crystal & space group & case & functional & result \\
\hline
Hf2Co17Bi2 & P1 & - & ML-r2SCAN & transport spin polarization 65 % \\
CaAl2Se4 & P321, trigonal & - & ML-r2SCAN + SOC & spin-splitting parameter α of the valence band 0.1024 eV Å \\
Dy5BS4 & Fmmm, orthorhombic & - & ML-r2SCAN & elastic constant C12 41 GPa \\
La5AgTe8 & I-4, tetragonal & - & ML-r2SCAN+rVV10 & hole effective mass in the ab plane 0.55 m_e \\
Sc4H8BrNO2 & P212121, orthorhombic & - & ML-r2SCAN & r2SCAN band gap without spin-orbit coupling 1.51 eV \\
BaEuAuTe3 & P21/m, monoclinic & - & ML-r2SCAN+rVV10 & Young's modulus E 38.8 GPa \\
Ag2Au3Mg2 & C2/m, monoclinic & - & ML-r2SCAN & ε″ (interband, 2 eV) 6.8 \\
ErRu2Si2 & I4/mmm, tetragonal & - & ML-r2SCAN & electronic DOS at the Fermi energy 0.425 per eV per atom \\
Bi3ScSe6 & R3m, rhombohedral & - & ML-r2SCAN shifted to the HSE06 gap + SOC & index of refraction at 589 nm for light polarized perpendicular to the c-axis 4.74 \\
tetragonal tantalum tetratelluride (100) grown on orthorhombic Ag3PSe4 (010) & - & - & ML-r2SCAN+rVV10 & minimum distance across the interface d_min 2.93 angstrom \\
Ag2SrSnSe2S2 & Fmm2, orthorhombic & - & ML-r2SCAN+rVV10 & shear wave velocity 1.79 km s⁻¹ \\
ordered Rb0.5Li0.5VO3 & C2/c, monoclinic & - & ML-HSE06 & predicted minimum vertical gap between the valence and conduction bands 4.74 eV \\
ZnPt2O5 & Cmcm & - & ML-r2SCAN & dE_g/dP 13 meV/GPa \\
FeRhO3 & P63/mmc, hexagonal & - & ML-r2SCAN & V/N 10.7 Å^3/atom \\
Nb9O21(AsO4) & I-4, tetragonal & - & ML-r2SCAN & electron mass m* in the basal (ab) plane 1.90 m_e \\
Y3NS3 & Pnma, orthorhombic & - & ML-r2SCAN & reflectance in the transparent region below the gap 0.181 \\
YAu2ZnIn & I-4m2 & - & ML-r2SCAN & reflectivity (550 nm) 54.8 % \\
Rb2V(PO4)2 & P-1, triclinic & - & ML-r2SCAN+U & largest site-resolved magnetic moment 0.77 μB \\
RbICl4 & C2/c, monoclinic & - & ML-r2SCAN + SOC & valence-band spin splitting 0.00 meV \\
PuPd2Si2 & I4/mmm & - & ML-r2SCAN & highest spin moment in any atom-centred sphere 5.00 μB \\
MgIrN & P-62m, hexagonal & - & ML-r2SCAN & reflectance at the local minimum of the reflection spectrum 38.6 % \\
Ta2RhB2 & P4/mbm, tetragonal & - & ML-r2SCAN & reflectivity (633 nm) 50.9 % \\
U2Ru2Sb & P4/mbm & - & ML-r2SCAN & transport spin polarization -42 % \\
ZnV2O6 & C2/c, monoclinic & at 300 kelvin & ML-r2SCAN & phonon frequency below which 90% of the heat is carried 496 1/cm \\